Estimated by a model fitted to DFT

{"formula": "rutile GeO2", "sg": "P42/mnm", "case": "Ta on Ge's site next to a vacancy of O", "xc": "surrogate HSE06 hybrid DFT", "remark": "shallow levels aren't counted", "(3+/+) charge transition level below the CBM [eV]": 1.56}
{"formula": "wurtzite beryllium oxide", "case": "Mg_{Be}–Mo_{Be}", "xc": "ML-HSE06 hybrid DFT", "association energy (energy cost of separating the pair) for Mg_{Be} (q = 0) + Mo_{Be} (q = -1) → (Mg_{Be}-Mo_{Be}) (q = -1) [eV]": 0.51}
{"formula": "monoclinic ZrO2", "sg": "P21/c", "case": "Cl on O's site next to interstitial Na", "xc": "ML-estimated HSE06 hybrid DFT", "association energy (energy cost of separating the pair) for Cl_{O} (q = +1) + Na_{i} (q = +1) → (Cl_{O}-Na_{i}) (q = +2) [eV]": 0.01}
{"formula": "β-gallium oxide", "sg": "C2/m", "case": "Li_{Ga}–Nb_{Ga}", "xc": "ML-HSE06 hybrid DFT", "association energy (energy cost of separating the pair) for EF at the CBM [eV]": 0.55}
{"formula": "4H-SiC", "sg": "P63mc", "case": "B on Si's site next to Cd on C's site", "xc": "estimated HSE06 hybrid DFT", "association energy (energy cost of separating the pair) for neutral pair from neutral constituents [eV]": 2.79}
{"formula": "B3 aluminum arsenide", "case": "Li_{Al}–Sn_{Al}", "xc": "ML-predicted HSE06 hybrid DFT", "association energy (energy cost of separating the pair) for Li_{Al} (q = -1) + Sn_{Al} (q = +1) → (Li_{Al}-Sn_{Al}) (q = 0) [eV]": 0.44}
{"formula": "zinc-blende ZnSe", "case": "Ag_{Zn}–Nb_{Zn}", "xc": "ML-predicted HSE06 hybrid DFT", "association energy (energy cost of separating the pair) for Ag_{Zn} (q = -1) + Nb_{Zn} (q = +1) → (Ag_{Zn}-Nb_{Zn}) (q = 0) [eV]": 0.46}
{"formula": "zinc-blende gallium phosphide", "sg": "F-43m", "case": "As_{i} diffusion, q = 0", "xc": "ML-r2SCAN meta-GGA", "migration barrier [eV]": 0.56}
{"formula": "α-alumina", "case": "Li_{Al}–Zn_{Al}", "xc": "ML-estimated HSE06 hybrid DFT", "association energy (energy cost of separating the pair) for Li_{Al} (q = +1) + Zn_{Al} (q = 0) → (Li_{Al}-Zn_{Al}) (q = +1) [eV]": 0.43}
{"formula": "diamond-cubic germanium", "sg": "Fd-3m", "case": "migration of the P_{Ge}–V_{Ge} pair, q = +1", "xc": "estimated r2SCAN meta-GGA", "migration barrier [eV]": 1.35}
{"formula": "m-hafnium oxide", "case": "Ni_{Hf}–W_{Hf}", "xc": "ML-estimated HSE06 hybrid DFT", "remark": "shallow levels aren't counted", "(−/2−) charge transition level above the VBM [eV]": 3.99}
{"formula": "wurtzite GaN", "sg": "P63mc", "case": "Be on Ga's site next to interstitial vanadium (V, which isn't a vacancy)", "xc": "estimated HSE06 hybrid DFT", "association energy (energy cost of separating the pair) for Be_{Ga} (q = -1) + vanadium_{i} (q = +2) → (Be_{Ga}-vanadium_{i}) (q = +1) [eV]": 1.95}
{"formula": "h-boron nitride", "case": "Be_{B}–K_{i}", "xc": "ML-predicted HSE06 hybrid DFT", "remark": "shallow levels aren't counted", "(+/0) charge transition level above the VBM [eV]": 0.11}
{"formula": "low quartz (silica)", "case": "H_{i}–N_{i}", "xc": "surrogate HSE06 hybrid DFT", "association energy (energy cost of separating the pair) for H_{i} (q = -1) + N_{i} (q = -1) → (H_{i}-N_{i}) (q = -2) [eV]": -0.45}
{"formula": "wurtzite aluminum nitride", "case": "Mn_{Al}–Re_{Al}", "xc": "surrogate HSE06 hybrid DFT", "association energy (energy cost of separating the pair) for Mn_{Al} (q = 0) + Re_{Al} (q = +1) → (Mn_{Al}-Re_{Al}) (q = +1) [eV]": 1.1}
{"formula": "ZrN", "sg": "Fm-3m", "case": "Cu migration by the vacancy mechanism, rock-salt, on N's site, paired with a vacancy of N", "xc": "ML-r2SCAN meta-GGA", "migration barrier [eV]": 3.68}
{"formula": "zinc-blende ZnS", "sg": "F-43m", "case": "Ca on Zn's site next to interstitial N", "xc": "ML-HSE06 hybrid DFT", "remark": "shallow levels aren't counted", "(0/−) charge transition level above the VBM [eV]": 1.43}
{"formula": "zinc-blende indium phosphide", "sg": "F-43m", "case": "Mo_{i} diffusion, q = 0", "xc": "ML-predicted r2SCAN meta-GGA", "migration barrier [eV]": 1.13}
{"formula": "bixbyite In2O3", "sg": "Ia-3", "case": "interstitial Cl next to interstitial N", "xc": "ML-predicted HSE06 hybrid DFT", "remark": "shallow levels aren't counted", "(2+/0) charge transition level above the VBM [eV]": 1.6}
{"formula": "HfSiO4 (hafnium silicate)", "sg": "I41/amd", "case": "As_{Hf}–V_{Si}", "xc": "ML-HSE06 hybrid DFT", "association energy (energy cost of separating the pair) for EF at the VBM [eV]": 0.38}
{"formula": "2H-WS2", "sg": "P63/mmc", "case": "interstitial Cl next to interstitial Li", "xc": "ML-predicted HSE06 hybrid DFT", "association energy (energy cost of separating the pair) for Cl_{i} (q = +1) + Li_{i} (q = +1) → (Cl_{i}-Li_{i}) (q = +2) [eV]": -0.15}
{"formula": "C", "sg": "Fd-3m", "case": "Na on C's site next to interstitial F", "xc": "ML-HSE06 hybrid DFT", "remark": "shallow levels aren't counted", "(+/0) charge transition level above the VBM [eV]": 0.7}
{"formula": "cassiterite (tin dioxide)", "case": "In_{Sn}–Si_{Sn}", "xc": "ML-HSE06 hybrid DFT", "remark": "shallow levels aren't counted", "(0/−) charge transition level above the VBM [eV]": 1.04}
{"formula": "2H-tungsten diselenide", "case": "Nb_{W}–Ni_{i}", "xc": "estimated HSE06 hybrid DFT", "association energy (energy cost of separating the pair) for Nb_{W} (q = -1) + Ni_{i} (q = +1) → (Nb_{W}-Ni_{i}) (q = 0) [eV]": 0.5}